Machine-learning estimates, not calculations

{"compound": "4H-carborundum", "system": "(Be_C–Co_Si) defect complex", "method": "estimated HSE06", "binding energy (positive if they attract) (Fermi level at the conduction band's bottom) [eV]": -1.84}